Approximate values from a learned model for possibly hypothetical materials (not first-principles results):

Task: estimate the ML-DFT-r2SCAN result for CaZr(SeO4)3 [R-3].
Answer: r2SCAN gap without SOC 4.82 eV

Task: estimate the ML-DFT-r2SCAN result for CsKPtS2 [Imm2].
Answer: r2SCAN gap without SOC 1.55 eV

Q: What does ML-DFT-r2SCAN give for C20H30N4O10 [No. 146]?
A: The r2SCAN gap without SOC is 4.04 eV.

Q: What does ML-DFT-r2SCAN give for Be3H2F4 [No. 5]?
A: The r2SCAN gap without SOC is 7.55 eV.

Task: estimate the ML-DFT-r2SCAN result for C12H16Fe2N8 [No. 43].
Answer: r2SCAN gap without SOC 2.98 eV

Q: What does ML-DFT-r2SCAN give for cesium calcium aluminum fluoride (CsCaAlF6) [No. 74]?
A: The r2SCAN gap without SOC is 7.86 eV.

Q: What does ML-DFT-r2SCAN give for Rb3ReTeO8 [No. 160]?
A: The r2SCAN gap without SOC is 3.68 eV.

Q: What does ML-DFT-r2SCAN give for SrTl2Cl8 [I422]?
A: The r2SCAN gap without SOC is 2.17 eV.